Rough figures, taken from calculations and perturbed at random.

For the complex formed by Sn replacing Si and N replacing O (Sn_Si–N_O) in low quartz (O2Si) (remark: the host may rearrange around N_O–Sn_Si(+3); N_O–Sn_Si(+3) may not be converged; the host may rearrange around N_O–Sn_Si(+2)), approximate DFT-r2SCAN gives the triple donor level (+3/+2) above E_v as -1.26 eV.
If approximate DFT-HSE06 is used for Ba on Hf's site next to Nb on Hf's site in monoclinic HfO2 (P21/c) (remark: the host may rearrange around Ba_Hf–Nb_Hf(+1); the host may rearrange around Ba_Hf(0)), the resulting pair binding energy (positive means attraction) for (Ba_Hf–Nb_Hf)[+1] formed from Ba_Hf[0] + Nb_Hf[+1] is about 0.42 eV.
Within the approximate HSE06 with spin–orbit coupling approximation, the E_c(InP) - E_c(In0.8125Al0.1875As0.625P0.375) for an In0.8125Al0.1875As0.625P0.375/InP heterostructure grown on InP(001) takes the value 0.03 eV.
The table lists the approximate DFT-r2SCAN change in the band offsets of GaP relative to Si for the GaP/Si(001) heterojunction with Sn replacing an interfacial Si atom (areal density 1.69 × 10¹⁴ cm⁻²) as 0.0 eV.
For the complex formed by a missing O atom and a missing O atom (V_O–V_O) in B4 OZn (remark: v_O–v_O(+4) may not be converged), the pair binding energy (positive means attraction) for (V_O–V_O)[+4] formed from V_O[+2] + V_O[+2] expected from approximate PBE0 is about -1.6 eV.
The approximate DFT-HSE06 value of the migration barrier within the (1 0 0) plane for He hopping between interstitial positions in O2Zr (P21/c, monoclinic, neutral charge state) is about 1.8 eV.
For an InP/GaAs1−xSbx (x = 0.625) heterostructure grown on InP(001), the approximate HSE06 with spin–orbit coupling E_c(GaAs0.375Sb0.625) - E_c(InP) is about 0.21 eV.
In approximate DFT-HSE06, the three-dimensional migration energy associated with He migration by the interstitial mechanism in LiTaO3 (R3c, rhombohedral, charge 0) is 1.12 eV.
